Compound & Space group & Case & Method & Remark & Result \\
\hline
Mg in Ta at 450 K & - & - & ML-r2SCAN & - & free energy of segregation to grain boundaries -0.65 eV \\
Co(0001) in contact with TiO2-terminated BaTiO$_{3}$(001) & - & - & ML-r2SCAN+rVV10 with HSE06 band edges & - & electron barrier 0.11 eV \\
crystalline Ru$_{3}$Ti electrode on ZrO$_{2}$ & - & - & ML-r2SCAN & a learned potential made the glass; this method failed a lab check & effective work function 4.17 eV \\
cubic Zn$_{4}$AgIn$_{12}$(211) surface & Im-3m & - & ML-r2SCAN & - & surface energy 0.43 J/m² \\
InGaAs (In content 12.5%)/Zn$_{0.25}$Cd$_{0.625}$Mg$_{0.125}$S heterojunction, coherently strained to (001)-oriented InP & - & - & ML-HSE06 + spin-orbit coupling & this method failed a lab check & hole barrier from the first layer into the second 1.50 eV \\
Cu3La on amorphous ZrO2 & - & - & ML-r2SCAN & a learned potential made the glass; this method failed a lab check & effective work function 3.60 eV \\
monoclinic ZnGeSbAs & Cc & - & ML-r2SCAN+rVV10 & - & mean electron mass 0.066 electron masses \\
ZrZn$_{2}$ contact to BP(001) & - & - & ML-r2SCAN with HSE06 band edges & this method failed a lab check & electron barrier 0.99 eV \\
KB15N15(N3) & Pm & (001) surface & ML-r2SCAN & - & surface energy 0.11 J/m² \\
orthorhombic Fe$_{5}$Ni$_{6}$Al(103) surface & Immm & - & ML-RPBE & - & adsorption energy of N by RPBE -0.25 eV \\
CoAl(110) in contact with SnO$_{2}$(110) & - & - & ML-r2SCAN+rVV10 with HSE06 band edges & - & electron barrier -0.31 eV \\
Be8Fe4Si3Ni16Rh & P1 & - & ML-r2SCAN & - & bulk modulus 202 GPa \\
P21/c Ca3WO6(10-1) on Fd-3m LaNi2(100) & - & - & ML-r2SCAN+rVV10 & this method failed a lab check & work of separation 2.11 J/m² \\
amorphous Si-Ca-O-N (cation ratio Si:Ca = 85:15, N/(N+O) = 0.66) & - & - & ML-r2SCAN & a learned potential made the glass & static dielectric constant 8.6 \\
monoclinic LiCuCl$_{4}$ & P2$_{1}$/c & - & ML-HSE06 & - & estimated band gap 1.57 eV \\
orthorhombic TiRh$_{2}$Au & Amm2 & - & ML-r2SCAN & - & estimated band gap 0.00 eV \\
monoclinic hafnium trisulfide (HfS$_{3}$) & P2$_{1}$/m & fluorine incorporated on the sulfur sublattice (F$_{\mathrm{S}}$) & ML-HSE06 & further charges may be stable & transition level above valence band (+1/0) 1.89 eV \\
orthorhombic Zn$_{3}$ScTe$_{2}$(110) surface & Cmc2$_{1}$ & - & ML-r2SCAN+rVV10 & - & work function 4.00 eV \\
triclinic Li$_{4}$Al$_{3}$Ge$_{3}$Ta$_{5}$O$_{25}$ & P-1 & - & ML-r2SCAN & without LO-TO splitting & top optical phonon 960 cm⁻¹ \\
monoclinic Eu$_{3}$V$_{2}$O$_{7}$ & P2$_{1}$/c & - & ML-r2SCAN & - & shear modulus 81 GPa \\
trigonal LiInPaCl$_{6}$ & P-31c & - & ML-r2SCAN+rVV10 & - & hole mass 29.3 m_e \\
monoclinic Sr$_{2}$Sn$_{3}$O$_{8}$ & C2/m & - & ML-HSE06 & - & estimated band gap 4.07 eV \\
triclinic CaGeF$_{6}$ & P-1 & - & ML-HSE06 & - & electronic permittivity 1.94 \\
barium hexafluorostannate (BaSnF₆) & P1 & (010) facet, from the bulk band edges & ML-r2SCAN & - & ionization potential 9.81 eV \\